1. YHf3N4 (Cm): ML-r2SCAN shear modulus 163 GPa
2. Zr4CuC2 (Cmcm): ML-r2SCAN shear modulus 93 GPa
3. cubic La₃Rh₆Si₂ (Im-3m, cubic): ML-r2SCAN shear modulus 51 GPa
4. orthorhombic ordered Ba₀.₅Sr₀.₅MgMnS₃ (Pnma, orthorhombic): ML-r2SCAN+rVV10 shear modulus 27.8 GPa